Machine-learning estimates, not calculations

1. Si2N2O (Cmc21), S migration by the interstitial mechanism, orthorhombic, charge +1: estimated r²SCAN migration barrier 0.76 eV
2. bulk 2H-molybdenum disulfide (P63/mmc, #194), Pt_i diffusion, q=+2: estimated r²SCAN migration barrier 1.17 eV
3. β-silicon nitride, N–Na defect pair (N_i–Na_Si): estimated HSE (remark: shallow levels aren't counted) charge-state transition level (-4/-6) under the CBM 0.91 eV
4. HfO2 (Pca21), Lu on Hf's site next to interstitial Cu: estimated HSE E_bind (Fermi level in the middle of the gap, isolated defects minus complex) 0.31 eV
5. rutile germanium dioxide (P42/mnm, #136), Mg–Ga defect pair (Mg_Ge–Ga_O): ML-predicted HSE E_bind (neutral pair from neutral constituents, isolated defects minus complex) 4.38 eV
6. diamond cubic Si (Fd-3m), Cu on Si's site next to interstitial Co: ML-estimated HSE (remark: shallow levels aren't counted) charge-state transition level (0/-1) referenced to the VBM 0.75 eV
7. 4H-silicon carbide (P63mc, #186), migration of the Zr_Si–V_Si pair, q=+1: ML-estimated HSE migration barrier 6 eV
8. cubic O3Y2, P substituting for O next to Mn substituting for Y: ML-predicted HSE (remark: shallow levels aren't counted) charge-state transition level (+2/+1) referenced to the VBM 2.58 eV
9. hexagonal La2O3 (P-3m1), P on La's site next to a vacancy of O: ML-predicted HSE E_bind (P_La (q = -2) + V_O (q = +1) → (P_La-V_O) (q = -1), isolated defects minus complex) 1.1 eV
10. BN (F-43m), Ge on B's site next to interstitial H: estimated HSE E_bind (Ge_B (q = +1) + H_i (q = +1) → (Ge_B-H_i) (q = +2), isolated defects minus complex) -0.51 eV
11. monoclinic ZrO2 (P21/c), interstitial K next to interstitial vanadium (V, which isn't a vacancy): ML-HSE (remark: shallow levels aren't counted) charge-state transition level (+4/+3) referenced to the VBM 2.21 eV
12. rutile SnO2 (P42/mnm), P on O's site next to Y on Sn's site: estimated HSE E_bind (neutral pair from neutral constituents, isolated defects minus complex) 1.85 eV
13. wurtzite ZnO (P63mc), As on O's site next to P on O's site: ML-predicted HSE (remark: shallow levels aren't counted) charge-state transition level (+2/+1) under the CBM 1.63 eV
14. zinc-blende gallium arsenide, Si–Mo defect pair (Si_As–Mo_Ga): ML-predicted HSE E_bind (Fermi level in the middle of the gap, isolated defects minus complex) 0.57 eV
15. hexagonal gallium nitride, C–Si defect pair (C_i–Si_N): estimated HSE (remark: shallow levels aren't counted) charge-state transition level (+2/+1) referenced to the VBM 0.65 eV
16. alpha-alumina, Re–Ba defect pair (Re_Al–Ba_Al): ML-HSE (remark: shallow levels aren't counted) charge-state transition level (-1/-2) referenced to the VBM 6.95 eV
17. sphalerite zinc telluride, Cl–Sc defect pair (Cl_i–Sc_Zn): ML-estimated HSE E_bind (Fermi level at the conduction band minimum, isolated defects minus complex) 0.17 eV
18. monoclinic gallium oxide, K–Al defect pair (K_Ga–Al_Ga): ML-HSE E_bind (Fermi level at the host's own trapped hole's level, isolated defects minus complex) 0.17 eV
19. monoclinic IGZO (P2/m, #10), Si–Ba defect pair (Si_In–Ba_In), an ordered alloy: estimated HSE E_bind (Fermi level at the conduction band minimum, isolated defects minus complex) 0.79 eV
20. diamond-cubic germanium (Fd-3m, #227), Li–F defect pair (Li_i–F_i): ML-HSE E_bind (Fermi level at the conduction band minimum, isolated defects minus complex) 0.55 eV
21. alpha-quartz silica (P3221, #154), H–vacancy defect pair (H_i–V_O): ML-estimated HSE E_bind (V_O (q = +2) + H_i (q = +1) → (V_O-H_i) (q = +3), isolated defects minus complex) -1.32 eV
22. zinc-blende indium phosphide (F-43m, #216), Ga–Ga defect pair (Ga_P–Ga_In): ML-estimated HSE (remark: shallow levels aren't counted) charge-state transition level (+2/+1) referenced to the VBM 0.13 eV
23. bixbyite indium oxide (Ia-3, #206), Ti–La defect pair (Ti_In–La_In): estimated HSE E_bind (La_In (q = +1) + Ti_In (q = +1) → (La_In-Ti_In) (q = +2), isolated defects minus complex) 0 eV
24. cubic scandium oxide (Ia-3, #206), Cu–Hf defect pair (Cu_i–Hf_Sc): ML-HSE E_bind (Hf_Sc (q = +1) + Cu_i (q = +1) → (Hf_Sc-Cu_i) (q = +2), isolated defects minus complex) -0.12 eV
25. romarchite (tin monoxide), Mo–C defect pair (Mo_Sn–C_O): surrogate HSE E_bind (C_O (q = 0) + Mo_Sn (q = +2) → (C_O-Mo_Sn) (q = +2), isolated defects minus complex) 0.6 eV
26. zinc-blende ZnS (F-43m), Br on S's site next to interstitial Be: estimated HSE (remark: shallow levels aren't counted) charge-state transition level (+1/-1) referenced to the VBM 3.1 eV
27. wurtzite BeO (P63mc), Zr on Be's site next to interstitial N: estimated HSE E_bind (Zr_Be (q = +2) + N_i (q = 0) → (Zr_Be-N_i) (q = +2), isolated defects minus complex) 0.57 eV
28. zinc-blende GaP (F-43m), Re on Ga's site next to a vacancy of P: surrogate HSE E_bind (Fermi level at the valence band maximum, isolated defects minus complex) -0.43 eV
29. HfZrO4 (Pc), I on O's site next to W on Zr's site, an ordered alloy: estimated HSE E_bind (I_O (q = +5) + W_Zr (q = +2) → (I_O-W_Zr) (q = +7), isolated defects minus complex) -0.95 eV
30. YF3 (Pnma), N migration by the interstitial mechanism, orthorhombic, charge +3: ML-predicted r²SCAN migration barrier 1.02 eV
31. zinc-blende SiGe, pair made of the Si self-interstitial and a vanadium atom occupying a Si lattice site, an ordered alloy: surrogate HSE (remark: shallow levels aren't counted) charge-state transition level (+1/-1) referenced to the VBM 0.71 eV